ML estimates for materials that may not exist (not simulated directly).

We ran ML-r2SCAN on a RuTiBiO6(11-22) slab in P312 and found that its ionization energy is 6.15 eV.

We ran ML-r²SCAN+rVV10 on a CuSc4ZrHf3Na3S16(010) slab in C2/c and found that its ionization energy is 5.42 eV.

When a Zn2CaSr2As2F4(105) slab in I4/mmm is calculated with ML-r2SCAN, the ionization energy is 3.40 eV.

We ran ML-PBEsol on a NiNa2O2(114) slab in Immm and found that its ionization energy is 2.81 eV.